A fitted model's guesses for possibly hypothetical materials (not calculations).

When BCl (C2/m) is calculated with ML-HSE06, the predicted bandgap energy is 3.16 eV.
When an IrSn/a-Al2O3 gate stack, with 4.5 interfacial O atoms per nm² is calculated with ML-r2SCAN (remark: a learned potential made the glass; this method failed a lab check), the effective gate work function φm,eff is 5.07 eV.
When a-Co44Y31P25 (at.%) is calculated with ML-r2SCAN (remark: a learned potential made the glass), the formation energy per atom is -0.61 eV atom⁻¹.
When a CaPb/a-ZrO2 gate stack is calculated with ML-r2SCAN (remark: a learned potential made the glass), the unrelaxed work of adhesion is 2.33 J/m2.